Rough figures, taken from calculations and perturbed at random

indium phosphide (InP) in F-43m, no. 216, migration of the H interstitial, zinc-blende, +1 charge state / approximate HSE / three-dimensional migration energy: 0.93 eV
germanium (Ge) in Fd-3m, no. 227, migration of the K interstitial, diamond-cubic, +1 charge state / approximate HSE / three-dimensional migration energy: 0.8 eV
ruthenium (Ru) in P6_3/mmc, no. 194, vacancy-assisted diffusion of substitutional Zr on Ru sites, hcp / approximate r²SCAN / three-dimensional migration energy: 2.74 eV
scandium oxide (Sc2O3) in Ia-3, no. 206, migration of the Pt interstitial, bixbyite, neutral / approximate r²SCAN / three-dimensional migration energy: 1.06 eV
zinc oxide (ZnO) in P6_3mc, no. 186, vacancy-assisted diffusion of substitutional Cu on Zn sites, wurtzite, -2 charge state, unpaired electrons: 1 / approximate r²SCAN / migration energy in the (0 0 1) plane: 1.47 eV
Ni in Fm-3m, H migration by the interstitial mechanism, fcc / approximate r²SCAN / three-dimensional migration energy: 0.08 eV
alumina (Al2O3) in C2/m, no. 12, migration of the Ga interstitial, θ-phase, +1 charge state / approximate HSE / barrier to migration in the [0 1 0] direction: 0.69 eV
GeO2 in P42/mnm, Ta migration by the interstitial mechanism, rutile, charge +3 / approximate r²SCAN / barrier to migration in the [0 0 1] direction: 3.04 eV
Y2O3 in Ia-3, Ru migration by the interstitial mechanism, bixbyite, charge +1, unpaired electrons: 1 / approximate r²SCAN (remark: If the spin changes on the way, to 3 unpaired electrons, the barrier in r2SCAN could be as low as 2.10 eV; If the spin changes on the way, to 3 unpaired electrons, the barrier in HSE06 could be as low as 2.14 eV) / three-dimensional migration energy: 2.36 eV
tungsten diselenide (WSe2) in P6_3/mmc, no. 194, migration of the As interstitial, bulk 2H, neutral, unpaired electrons: 1 / approximate r²SCAN / migration energy in the (0 0 1) plane: 0.53 eV
zirconia (ZrO2) in P2_1/c, no. 14, migration of the Mg interstitial, monoclinic, +2 charge state / approximate HSE / three-dimensional migration energy: 2.4 eV
titanium dioxide (TiO2) in I4_1/amd, no. 141, migration of the Li interstitial, anatase, +1 charge state / approximate HSE / three-dimensional migration energy: 0.7 eV
lanthanum aluminate (LaAlO3) in R-3c, no. 167, migration of the Sn interstitial, rhombohedral, +4 charge state / approximate r²SCAN (remark: In r2SCAN a form with the displaced host atom further from the guest, or the host further rearranged, lies up to 0.5 eV below the lowest compact form) / three-dimensional migration energy: 2.85 eV
yttrium oxyfluoride (YOF) in R-3m, no. 166, migration of the La interstitial, rhombohedral, +3 charge state / approximate r²SCAN (remark: In r2SCAN the search met a form with two or more host atoms on other elements' sites, 3.7 eV under the path's top) / migration energy in the (0 0 1) plane: 4.11 eV
Si3N4 in P63/m, Al migration by the interstitial mechanism, β-phase, charge +3 / approximate r²SCAN / barrier to migration in the [0 0 1] direction: 0.52 eV
gallium arsenide (GaAs) in F-43m, no. 216, migration of the Cl interstitial, zinc-blende, +1 charge state / approximate r²SCAN / three-dimensional migration energy: 1.43 eV
hafnium oxide (HfO2) in P2_1/c, no. 14, migration of the Co interstitial, monoclinic, neutral, unpaired electrons: 1 / approximate r²SCAN / migration energy in the (1 0 0) plane: 1.73 eV
ZrSiO4 in I41/amd, Cl migration by the vacancy mechanism, zircon-type, on O's site, paired with a vacancy of O, charge +3 / approximate r²SCAN / three-dimensional migration energy: 3.39 eV